{"formula": "Zn2CdMg2S5", "sg": "P1, no. 1", "case": "vacant cadmium site", "xc": "ML-DD-RSH-CAM", "remark": "further charges may be stable", "acceptor level (1-/0) above E_v [eV]": 1.8}
{"formula": "orthorhombic perovskite CaKF3", "case": "gallium at the calcium position", "xc": "ML-hybrid DFT (HSE06)", "remark": "further charges may be stable", "acceptor level (1-/0) above E_v [eV]": 7.0}
{"formula": "MoNdO4Cl", "sg": "P-1, no. 2", "case": "gold at the molybdenum position", "xc": "ML-r2SCAN with HSE06 band edges", "remark": "further charges may be stable; 4f levels left out", "acceptor level (1-/0) above E_v [eV]": 1.7}
{"formula": "Ca3Al2P4", "sg": "C2/c", "case": "Zn on Al's site", "xc": "ML-hybrid DFT (HSE06)", "remark": "further charges may be stable", "acceptor level (1-/0) above E_v [eV]": 0.0}
{"formula": "HfCrNaS4", "sg": "P2/m, no. 10", "case": "vacant hafnium site", "xc": "ML-DD-RSH-CAM", "remark": "further charges may be stable", "acceptor level (1-/0) above E_v [eV]": 1.1}
{"formula": "PCl2", "sg": "C2", "case": "N on Cl's site", "xc": "ML-hybrid DFT (HSE06)", "remark": "further charges may be stable", "acceptor level (1-/0) above E_v [eV]": 1.7}
{"formula": "Ge", "sg": "Fd-3m, no. 227", "case": "aluminum substitutional", "xc": "ML-hybrid DFT (HSE06)", "remark": "further charges may be stable", "acceptor level (1-/0) above E_v [eV]": 0.0}
{"formula": "CdCuAgGeSe4", "sg": "I-4, no. 82", "case": "platinum at the cadmium position", "xc": "ML-hybrid DFT (HSE06)", "remark": "further charges may be stable", "acceptor level (1-/0) above E_v [eV]": 0.7}
{"formula": "PtGe2Se6", "sg": "C2/m", "case": "Ce on Ge's site", "xc": "ML-r2SCAN+rVV10 with HSE06 band edges", "remark": "further charges may be stable", "acceptor level (1-/0) above E_v [eV]": 0.9}
{"formula": "Zn2CdSe3", "sg": "Cc, no. 9", "case": "vacant selenium site", "xc": "ML-hybrid DFT (HSE06)", "remark": "further charges may be stable", "acceptor level (1-/0) above E_v [eV]": 2.1}
{"formula": "SrIn2P2", "sg": "P63/mmc", "case": "C on P's site", "xc": "ML-r2SCAN+rVV10 with HSE06 band edges", "remark": "further charges may be stable", "acceptor level (1-/0) above E_v [eV]": 0.0}
{"formula": "Al4SiO8", "sg": "P-1, no. 2", "case": "nitrogen at the oxygen position", "xc": "ML-hybrid DFT (HSE06)", "remark": "further charges may be stable", "acceptor level (1-/0) above E_v [eV]": 2.3}
{"formula": "Zn3CdSe4", "sg": "P-43m, no. 215", "case": "lithium at the zinc position", "xc": "ML-r2SCAN with HSE06 band edges", "remark": "further charges may be stable", "acceptor level (1-/0) above E_v [eV]": 0.1}
{"formula": "BS2", "sg": "P2_1/c, no. 14", "case": "carbon at the sulfur position", "xc": "ML-r2SCAN+rVV10 with HSE06 band edges", "remark": "further charges may be stable", "acceptor level (1-/0) above E_v [eV]": 2.0}
{"formula": "Hf2Y2O5Se2", "sg": "I4/mmm, no. 139", "case": "calcium at the yttrium position", "xc": "ML-DD-RSH-CAM", "remark": "further charges may be stable", "acceptor level (1-/0) above E_v [eV]": 0.2}
{"formula": "Al7YN8", "sg": "Cm, no. 8", "case": "carbon at the nitrogen position", "xc": "ML-r2SCAN with HSE06 band edges", "remark": "further charges may be stable", "acceptor level (1-/0) above E_v [eV]": 1.7}
{"formula": "MgSiAsP", "sg": "Cc, no. 9", "case": "oxygen at the arsenic position", "xc": "ML-hybrid DFT (HSE06)", "remark": "further charges may be stable", "acceptor level (1-/0) above E_v [eV]": 1.3}
{"formula": "GeSe2", "sg": "Fdd2, no. 43", "case": "gallium at the germanium position", "xc": "ML-r2SCAN+rVV10 with HSE06 band edges", "remark": "further charges may be stable", "acceptor level (1-/0) above E_v [eV]": 0.7}
{"formula": "SnPbS2", "sg": "R-3m, no. 166", "case": "vacant lead site", "xc": "ML-hybrid DFT (HSE06)", "remark": "further charges may be stable", "acceptor level (1-/0) above E_v [eV]": 0.0}
{"formula": "Ca4HoLu7S16", "sg": "P212121", "case": "Li on Ca's site", "xc": "ML-r2SCAN with HSE06 band edges", "remark": "further charges may be stable; 4f levels left out", "acceptor level (1-/0) above E_v [eV]": 0.4}
{"formula": "CaSi6ON8", "sg": "Imm2, no. 44", "case": "vacant oxygen site", "xc": "ML-r2SCAN with HSE06 band edges", "remark": "further charges may be stable", "acceptor level (1-/0) above E_v [eV]": 4.6}
{"formula": "ZrTiO4", "sg": "P-1", "case": "Ta on Zr's site", "xc": "ML-hybrid DFT (HSE06)", "remark": "further charges may be stable", "acceptor level (1-/0) above E_v [eV]": 4.6}
{"formula": "LaSi3N5", "sg": "P2_12_12_1, no. 19", "case": "nitrogen on the silicon site", "xc": "ML-DD-RSH-CAM", "remark": "further charges may be stable", "acceptor level (1-/0) above E_v [eV]": 3.4}
{"formula": "BPO4", "sg": "I-4, no. 82", "case": "nitrogen at the oxygen position", "xc": "ML-r2SCAN with HSE06 band edges", "remark": "further charges may be stable", "acceptor level (1-/0) above E_v [eV]": 4.0}